Machine-learning estimates, not calculations

Crystal & Theory & Remark & Result \\
\hline
film of hexagonal Ti(0001) on cubic Rh(100) & ML-estimated r2SCAN+rVV10 & - & work of separation per unit area 6.57 J m-2 \\
I41/amd TiO2(112) on I41/amd Mg2NF(001) & ML-estimated r2SCAN+rVV10 & - & work of separation per unit area 0.72 J m-2 \\
film of orthorhombic SrN6(011) on cubic NbFeSb(110) & ML-estimated r2SCAN+rVV10 & - & work of separation per unit area 1.09 J m-2 \\
film of hexagonal Ru(10-10) on orthorhombic Sb2Se3(100) & ML-estimated r2SCAN+rVV10 & this method failed a lab check: work of separation & work of separation per unit area 2.43 J m-2 \\
film of tetragonal ZnSnP2(110) on cubic NaBr(110) & ML-estimated r2SCAN+rVV10 & - & work of separation per unit area 0.64 J m-2 \\
film of orthorhombic Ir3Si4(100) on orthorhombic CoGe2(201) & ML-estimated r2SCAN+rVV10 & - & work of separation per unit area 2.7 J m-2 \\
Fm-3m Al(100) on P63/mmc AgCoO2(0001) & ML-estimated r2SCAN+rVV10 & this method failed a lab check: work of separation & work of separation per unit area 2.37 J m-2 \\
CuPd(110) on TaC(110) & ML-estimated r2SCAN+rVV10 & this method has passed no lab check, and failed one on pairs that react & interface separation energy 3.96 J m-2 \\
P63/mmc Lu(10-10) on P63/mmc InSe(0001) & ML-estimated r2SCAN+rVV10 & this method failed a lab check: work of separation & work of separation per unit area 2.34 J m-2 \\
film of tetragonal ZrAl3(001) on cubic Cr3Si(100) & ML-estimated r2SCAN+rVV10 & - & work of separation per unit area 3.64 J m-2 \\
I4/mmm Pa(110) on P6/mmm BaAg5(0001) & ML-estimated r2SCAN+rVV10 & - & work of separation per unit area 2.49 J m-2 \\
P-3m1 Ag2F(01-11) on Cmcm HfGe2(021) & ML-estimated r2SCAN+rVV10 & - & work of separation per unit area 1.43 J m-2 \\
film of cubic VTc(111) on monoclinic NbTe2(20-1) & ML-estimated r2SCAN+rVV10 & - & work of separation per unit area 2.08 J m-2 \\
film of monoclinic Ni5Ge3(100) on tetragonal RuO2(100) & ML-estimated r2SCAN+rVV10 & - & work of separation per unit area 2.39 J m-2 \\
Pb(001) on Ta2Si(112) (CuAl2 structure) & ML-estimated r2SCAN+rVV10 & this method has passed no lab check, and failed one on pairs that react & interface separation energy 1.79 J m-2 \\
film of hexagonal WC(10-10) on orthorhombic Cu3Sn(021) & ML-estimated r2SCAN+rVV10 & - & work of separation per unit area 2.47 J m-2 \\
film of cubic Nb(110) on tetragonal CuGaS2(101) & ML-estimated r2SCAN+rVV10 & this method failed a lab check: work of separation & work of separation per unit area 2.68 J m-2 \\
film of TiSi2(010) [Fddd] on orthorhombic RuGa2(001) & ML-estimated r2SCAN+rVV10 & this method failed a lab check: work of separation & work of separation per unit area 3.17 J m-2 \\
film of hexagonal NbN(10-11) on orthorhombic YSi(010) & ML-estimated r2SCAN+rVV10 & - & work of separation per unit area 3.15 J m-2 \\
P4/nmm PbClF(001) on I4/mmm BaO2(001) & ML-estimated r2SCAN+rVV10 & - & work of separation per unit area 0.33 J m-2 \\
film of rhombohedral TlBiTe2(10-14) on SnSe(010) [Cmcm] & ML-estimated r2SCAN+rVV10 & - & work of separation per unit area 0.44 J m-2 \\
film of tetragonal Hf3Te2(001) on monoclinic TaSb2(10-1) & ML-estimated r2SCAN+rVV10 & - & work of separation per unit area 0.4 J m-2 \\
film of tetragonal Mo3B2(201) on cubic Rb2Te(110) & ML-estimated r2SCAN+rVV10 & this method failed a lab check: work of separation & work of separation per unit area 0.95 J m-2 \\
Fd-3m LaNi2(111) on P6/mmm ThIr5(11-21) & ML-estimated r2SCAN+rVV10 & - & work of separation per unit area 3.54 J m-2 \\